Surrogate-model predictions

{"compound": "bixbyite In2O3", "system": "Ag occupying one In site in the first coordination shell of one O atom in an interstitial position", "method": "surrogate HSE06", "remark": "shallow levels aren't counted", "ε(0/-1) above the valence band maximum [eV]": 1.74}
{"compound": "monoclinic HfO2", "system": "C substituting for Hf next to Cd substituting for Hf", "method": "ML-estimated HSE06", "remark": "shallow levels aren't counted", "transition level above valence band (-1/-2) [eV]": 1.51}
{"compound": "orthorhombic Si2N2O", "system": "Cr at an interstitial site adjacent to Cl on the N sublattice", "method": "ML-predicted HSE06", "remark": "shallow levels aren't counted", "transition level for +4/+3 relative to the VBM [eV]": 0.2}
{"compound": "Cu2O", "space_group": "Pn-3m", "system": "In on Cu's site next to interstitial Fe", "method": "ML-HSE06", "binding energy (positive if they attract) (In_Cu(+1) + Fe_i(+1) → In_Cu–Fe_i(+2)) [eV]": -0.42}
{"compound": "MoS2", "space_group": "P63/mmc", "system": "interstitial F diffusion, bulk 2H, charge +1", "method": "ML-predicted HSE06", "migration barrier [eV]": 1.58}
{"compound": "zincite (ZnO)", "system": "Hf occupying one Zn site with the Mn interstitial as its nearest neighbour", "method": "ML-HSE06", "remark": "shallow levels aren't counted", "thermodynamic charge transition level (+3/+2) from the valence band [eV]": 1.02}
{"compound": "zircon, ZrSiO4", "system": "nearest-neighbor pair of W replacing a Zr atom and Mg at a Si site", "method": "ML-predicted HSE06", "association energy for Mg_Si(-2) + W_Zr(+2) → Mg_Si–W_Zr(0) [eV]": 1.94}
{"compound": "diamond cubic Si", "space_group": "Fd-3m", "system": "Pd occupying one Si site adjacent to Ga occupying one Si site", "method": "estimated HSE06", "binding energy associated with Ga_Si(-1) + Pd_Si(+1) → Ga_Si–Pd_Si(0) [eV]": 0.8}
{"compound": "α-Al2O3", "system": "Br_O–V_O pair carrying total charge +3", "method": "surrogate r2SCAN", "hopping barrier for long-range diffusion [eV]": 2.52}
{"compound": "SiC", "space_group": "P63mc", "system": "Co atom at an interstitial site in charge state 0, 4H", "method": "surrogate r2SCAN", "rate-limiting migration barrier [eV]": 1.57}
{"compound": "cubic Y2O3", "system": "oxygen-site fluorine paired with the vanadium interstitial", "method": "ML-predicted HSE", "remark": "shallow levels aren't counted", "charge-state transition level (−1/0) referenced to the VBM [eV]": 4.96}
{"compound": "wurtzite GaN", "system": "In_Ga-Sn_Ga complex", "method": "surrogate HSE06", "pair binding energy (In_Ga(0) + Sn_Ga(+1) → In_Ga–Sn_Ga(+1)) [eV]": -0.02}
{"compound": "diamond", "system": "B on C's site next to interstitial H", "method": "ML-estimated HSE06", "binding energy associated with B_C(-1) + H_i(-1) → B_C–H_i(-2) [eV]": -1.33}
{"compound": "HfSiO4", "space_group": "I41/amd", "system": "Co migration by the interstitial mechanism, zircon-type, charge +2", "method": "ML-estimated r2SCAN", "migration enthalpy [eV]": 0.58}
{"compound": "ZrO2", "space_group": "P21/c", "system": "+2 state of Cr on interstitial sites, monoclinic", "method": "surrogate HSE06", "rate-limiting migration barrier [eV]": 2.55}
{"compound": "ceria (CeO2)", "space_group": "Fm-3m", "system": "substitutional Mn on the Ce sublattice paired with an extra, interstitial Ni atom", "method": "ML-HSE06", "remark": "shallow levels aren't counted", "ε(-2/-3) above the valence band maximum [eV]": 3.16}